{"formula": "single-layer MoTe₂ in contact with Zn(0001)", "xc": "ML-r²SCAN+rVV10 with HSE06 band edges", "remark": "this method failed a lab check", "E_c − E_F at the interface [eV]": 0.49}
{"formula": "In5Si", "sg": "Cmmm", "case": "(130) surface", "xc": "ML-r2SCAN", "E_vac − E_F [eV]": 3.97}
{"formula": "K-terminated KMgF₃(001)–Al₃Sc(111) interface", "xc": "ML-r²SCAN+rVV10 with HSE06 band edges", "E_c − E_F at the interface [eV]": 3.74}
{"formula": "a-W₁₇.₅Pb₁₄.₉O₆₇.₅", "xc": "ML-r²SCAN+rVV10", "remark": "a learned potential made the glass", "mass density ρ_m [g/cc]": 7.33}
{"formula": "(111) PdGa₂ surface", "sg": "I4/mcm", "xc": "ML-RPBE", "E_ads of CH₃ (RPBE) [eV]": 0.88}
{"formula": "Lu₂O₂(O₂)", "sg": "P2₁/c", "case": "(011) face, from the bulk band edges", "xc": "ML-r2SCAN", "ionization potential (IP) [eV]": 5.96}
{"formula": "P6₃/mmc Ru₂B₃(101̄2) on Fm3̄m InTe(100)", "xc": "ML-r²SCAN+rVV10", "remark": "this method failed a lab check", "work of separation W_sep [J m-2]": 1.84}
{"formula": "Ba5Cd3P5H5", "sg": "C2", "xc": "ML-r²SCAN and HSE06", "optical permittivity ε_opt": 6.83}